Rough figures, taken from calculations and perturbed at random

A nearest-neighbor pair of substitutional Sr on the Hf sublattice and substitutional Mg on the Hf sublattice in monoclinic HfO2 (space group P21/c) was studied in approximate HSE06 (remark: Mg_Hf–Sr_Hf(-4) may not be converged), where its binding energy of the -4 complex equals -0.91 eV.
A nearest-neighbor pair of a N vacancy and Zr at an Al site in wurtzite AlN (space group P63mc) was studied in approximate HSE06, where its complex binding energy, Zr_Al(0) + v_N(0) → Zr_Al–v_N(0) equals 2.74 eV.